# Neural-network predictions for possibly hypothetical materials (not first-principles results)

compound, symmetry, functional, work function Φ [eV]
Y2MgNi10Pd3(10-1) surface, "C2, No. 5", ML-r²SCAN, 4.01
MnAu(221) surface, "Pm-3m, No. 221", ML-r²SCAN, 4.25